# Properties predicted by machine learning for known or invented materials

When LaZn(110) covered by Zr9S2(101) is calculated with ML-r2SCAN+rVV10 (remark: this method failed a lab check), the work of separation is 2.47 J/m².

We ran ML-r2SCAN meta-GGA on a-Al15Mo57Nb13Zr15 (remark: a learned potential made the glass) and found that its formation energy is 0.11 eV/atom.

When melt-quenched amorphous Ge15S12Sb73 is calculated with ML-r2SCAN+rVV10 (remark: a learned potential made the glass), the Young's modulus is 33.0 GPa.

We ran ML-r2SCAN+rVV10 on 2L-CoCl2 (remark: this method failed a lab check) and found that its work of separation is 0.207 J/m².

We ran ML-r2SCAN+rVV10 on amorphous Si22.3La10.8P1.7O65.2 (remark: a learned potential made the glass) and found that its density is 3.76 g/cm³.

When Ca4Pd4Ga3 in C2/c, no. 15 is calculated with ML-r2SCAN meta-GGA, the estimated band gap is 0.00 eV.

We ran ML-HSE06 hybrid DFT on the (3 1 1) face of Cs2Ag2CdAs2 in C2/m, no. 12 (from the bulk band edges) and found that its ionization energy is 4.10 eV.

When Sr11Si2Ru2O19 in Cmc21, no. 36 is calculated with ML-GW (G0W0@r2SCAN), the estimated band gap is 1.94 eV.

We ran ML-r2SCAN meta-GGA on CaCd3Ga8O16 in P212121 (at 300 K) and found that its isotopically pure lattice thermal conductivity is 3.4 W/(m K).

We ran ML-r2SCAN meta-GGA on a pair of Sb_Ir and Ir_Sb antisite defects in Ir6Co5Sb2 in P-62m, no. 189 (charge: 0) and found that its energy to exchange two nearby atoms is 1.35 eV.

When the (001) surface of CsCaP in P4/nmm is calculated with ML-r2SCAN+D4, the surface energy is 0.16 J/m².

We ran ML-r2SCAN+rVV10 on amorphous In55Ga41Al4 oxide (remark: a learned potential made the glass) and found that its density is 6.14 g/cm³.

When the β-AlGaO3/β-In0.25Ga1.75O3 heterojunction, (−201) orientation, at the in-plane lattice constant of β-Al0.5In0.5GaO3 is calculated with an ML model of a dielectric-dependent hybrid + SOC (remark: this method failed a lab check), the electron barrier from the first layer into the second is -0.76 eV.

We ran ML-r2SCAN meta-GGA on indium in nickel at 600 K and found that its free energy of segregation to grain boundaries is -0.74 eV.

We ran ML-HSE06 hybrid DFT on C9H6BrClS in Pnma, no. 62 and found that its estimated band gap is 3.77 eV.

When SrCaO2 in P3121, no. 152 is calculated with ML-r2SCAN0 (remark: without LO-TO splitting), the highest zone-center phonon is 579 cm⁻¹.

We ran ML-r2SCAN meta-GGA on the (11-26) face of SrLaBi2 in R-3m, no. 166 and found that its work function is 3.74 eV.

We ran ML-r2SCAN+rVV10 on cadmium fluoride (110) covered by calcium oxide (100) (remark: this method failed a lab check) and found that its work of separation is 1.13 J/m².

When H-terminated diamond(111) with an Y3Au2 overlayer is calculated with ML-r2SCAN meta-GGA, the interface energy is -0.04 J/m².

When the (0001) face of Al3Ga14O3 in P-31m, no. 162 is calculated with ML-r2SCAN meta-GGA, the work function is 4.79 eV.

We ran ML-r2SCAN with HSE06's shift on amorphous W93La7 oxynitride with 54% N (remark: a learned potential made the glass; this method failed a lab check) and found that its estimated Tauc gap is 2.89 eV.

When CaCdTe2 in R-3m, no. 166 is calculated with ML-HSE06 hybrid DFT, the estimated band gap is 1.63 eV.

When cobalt(0001) deposited on ditantalum boride (101) (CuAl2 structure) is calculated with ML-r2SCAN+rVV10 (remark: this method failed a lab check), the work of separation is 4.61 J/m².

We ran ML-r2SCAN meta-GGA on VZn2Al5 in C2/m and found that its estimated band gap is 0.00 eV.